CaNiGe in P6<sub>3</sub>/mmc / ML-r²SCAN / plasma frequency 5.1 eV
ZrTaNi4 in R3m / ML-r²SCAN / plasma frequency 3.0 eV
SnTaSe<sub>2</sub> in P-6m2 / ML-r²SCAN / plasma frequency 4.1 eV
MnFe<sub>14</sub>Al in Cmmm / ML-r²SCAN / plasma frequency 4.6 eV
Y4CuAg12 in P-62m / ML-r²SCAN / plasma frequency 3.8 eV
ordered Ag<sub>3</sub>Zn<sub>0.75</sub>Mg<sub>0.25</sub> in P4/mmm / ML-r²SCAN / plasma frequency 8.1 eV
ZrTi<sub>2</sub>Ga in P4/mmm / ML-r²SCAN / plasma frequency 2.7 eV
Ta5Co24 in I-43m / ML-r²SCAN / plasma frequency 2.4 eV
Ba<sub>9</sub>Sb<sub>10</sub>O<sub>6</sub>F<sub>9</sub> in Pm-3 / ML-r2SCAN+rVV10 / plasma frequency 1.3 eV
Ti2Se in C2/m / ML-r²SCAN / plasma frequency 1.7 eV
V<sub>3</sub>CrCu<sub>5</sub>GeB<sub>4</sub> in Pmm2 / ML-r²SCAN / plasma frequency 2.4 eV
Ni2(SO4)3 in C2/c / ML-r2SCAN+U / plasma frequency 0.6 eV
Ba6Ca4Ge11 in R-3m / ML-r²SCAN / plasma frequency 1.4 eV
Pd<sub>4</sub>Au<sub>3</sub>In in I4/mmm / ML-r²SCAN / plasma frequency 5.2 eV
Y<sub>2</sub>Hf<sub>3</sub>Ta<sub>10</sub>Mo<sub>24</sub>Ru<sub>4</sub> in Cmm2 / ML-r²SCAN / plasma frequency 4.1 eV
NiIr in Pmc2<sub>1</sub> / ML-r²SCAN / plasma frequency 4.2 eV
ErTiInN in P-3m1 / ML-r²SCAN / plasma frequency 3.3 eV
Ca5Ga2Bi in I4/mcm / ML-r²SCAN / plasma frequency 1.8 eV
ScAu2Al4 in Pnma / ML-r²SCAN / plasma frequency 3.5 eV
Y<sub>4</sub>Al<sub>2</sub>Ag<sub>3</sub>Rh<sub>6</sub>Au<sub>3</sub> in Pmm2 / ML-r²SCAN / plasma frequency 3.3 eV
Al<sub>2</sub>Cu<sub>3</sub>Pd<sub>3</sub> in R-3m / ML-r²SCAN / plasma frequency 6.3 eV
Rh<sub>2</sub>Se<sub>3</sub> in I4/mmm / ML-r²SCAN / plasma energy in r2SCAN 2.1 eV
Rh<sub>3</sub>RuO<sub>8</sub> in Immm / ML-r²SCAN / plasma frequency 2.5 eV
MnTi<sub>2</sub>S<sub>4</sub> in R3m / ML-r²SCAN / plasma frequency 1.2 eV